A fitted model's guesses for possibly hypothetical materials.

With ML-r2SCAN meta-GGA, we obtain for Sr2Ga2As3S3 (Imm2) a dimensionless Fröhlich hole–phonon coupling constant of 1.41. With ML-r2SCAN+rVV10 and r2SCAN, we obtain for CsTbSiSe4 (Iba2) a dimensionless Fröhlich hole–phonon coupling constant of 2.91. With ML-r2SCAN meta-GGA, we obtain for Ba3Zn6Ti4TeO20 (C2/m) a dimensionless Fröhlich hole–phonon coupling constant of 5.6. Calculations on BaZnSbF7 (P21/c) with ML-r2SCAN meta-GGA yield a dimensionless Fröhlich hole–phonon coupling constant of 13.1. With ML-r2SCAN+rVV10 and r2SCAN, we obtain for CsSb (P21/c) a dimensionless Fröhlich hole–phonon coupling constant of 2.07. With ML-r2SCAN+rVV10 and r2SCAN, we obtain for Cs2AgAuF6 (I4/mmm) a dimensionless Fröhlich hole–phonon coupling constant of 1.85. With ML-r2SCAN meta-GGA, we obtain for BaMgGeO4 (P63) a dimensionless Fröhlich hole–phonon coupling constant of 10.8. With ML-r2SCAN meta-GGA, we obtain for Pb2CrTaO6 (R-3) a dimensionless Fröhlich hole–phonon coupling constant of 2.88. Calculations on yttrium orthovanadate (YVO4) (I41/amd) with ML-r2SCAN meta-GGA yield a dimensionless Fröhlich hole–phonon coupling constant of 5.3. Calculations on SrSnP2 (I-42d) with ML-r2SCAN meta-GGA yield a dimensionless Fröhlich hole–phonon coupling constant of 0.78. With ML-r2SCAN meta-GGA, we obtain for Al5In15As12P8 (P42/ncm) a dimensionless Fröhlich hole–phonon coupling constant of 0.36. Calculations on CsSb4O6I (P6/mmm) with ML-r2SCAN+rVV10 and r2SCAN yield a dimensionless Fröhlich hole–phonon coupling constant of 3.6.